Estimates for ideal, clean interfaces

compound, theory, remark, work of separation [J/m²]
tetragonal TiAlN2(001) [rock salt (100)] on cubic KMgF3(100), ML-predicted r²SCAN+rVV10, this method failed a lab check: work of separation, 1.77
high-temperature BaSiO3(001) on hexagonal BeO(0001)B, ML-predicted r²SCAN+rVV10, -, 2.16
P63/mmc Ru(0001) on Fm-3m SrF2(111), ML-predicted r²SCAN+rVV10, this method failed a lab check: work of separation, 0.58
orthorhombic PtGe2(110) on cubic MgAl2O4(110), ML-predicted r²SCAN+rVV10, this method failed a lab check: work of separation, 1.04
cubic TmMg(100) on tetragonal Mo2B(001), ML-predicted r²SCAN+rVV10, -, 3.87
Fm-3m YP(100) on R-3c PrAlO3(01-12), ML-predicted r²SCAN+rVV10, this method failed a lab check: work of separation, 0.87
orthorhombic ZnGeN2(010) on rhombohedral KLaO2(10-14), ML-predicted r²SCAN+rVV10, -, 1.63
hexagonal Cd(0001) on hexagonal WC(10-11), ML-predicted r²SCAN+rVV10, -, 2.15
Fm-3m TbAs(100) on Pm-3n Nb3Te(100), ML-predicted r²SCAN+rVV10, -, 2.11
cubic ZrMo2(100) on hexagonal Ru(10-10), ML-predicted r²SCAN+rVV10, -, 5.39
α-V3S(110) on cubic Ba3SnO(111), ML-predicted r²SCAN+rVV10, -, 1.7
trigonal ZrTe2(0001) on body-centered cubic Ta(110), ML-predicted r²SCAN+rVV10, -, 1.71
Pnma Ir2Si(100) on P-3m1 La2O2S(01-11), ML-predicted r²SCAN+rVV10, this method failed a lab check: work of separation, 1.94
Imm2 Cu2SnTe3(010) on I4/mmm WSi2(001), ML-predicted r²SCAN+rVV10, -, 1.09
D03 Fe3Si(111) on tetragonal K2PtCl4(100), ML-predicted r²SCAN+rVV10, this method failed a lab check: work of separation, 0.76
cubic Sc3InN(100) on cubic LaPd3(100), ML-predicted r²SCAN+rVV10, -, 3.58
cubic ZrC(100) on cubic Ir(100), ML-predicted r²SCAN+rVV10, -, 3.99
rhombohedral NdAlO3(10-11) on orthorhombic BaI2(001), ML-predicted r²SCAN+rVV10, -, 0.78
tetragonal AlInP2(100) [zincblende (110)] on hexagonal AgCoO2(10-10), ML-predicted r²SCAN+rVV10, -, 1.46
Pm-3m TmAu(110) on F-43m ScNiSb(110), ML-predicted r²SCAN+rVV10, this method failed a lab check: work of separation, 2.3
tetragonal MnPd(101) on rhombohedral AgScO2(0001), ML-predicted r²SCAN+rVV10, this method failed a lab check: work of separation, 2.04
body-centered cubic Na(111) on cubic CoGa(111), ML-predicted r²SCAN+rVV10, -, 1.5
hexagonal Ru(0001) on cubic PrH2(111), ML-predicted r²SCAN+rVV10, -, 2.94
full-Heusler Co2FeAl(111) on hexagonal InGaO3(10-10), ML-predicted r²SCAN+rVV10, this method failed a lab check: work of separation, 1.78